Surrogate-model predictions for possibly hypothetical materials

[ML-r2SCAN+rVV10] amorphous B57Si43 oxynitride with 33% N (remark: a learned potential made the glass): elastic modulus (E) = 73 GPa
[ML-r2SCAN+rVV10] non-crystalline Al37.1Si7.1O27.9N27.9 (remark: a learned potential made the glass): elastic modulus (E) = 199 GPa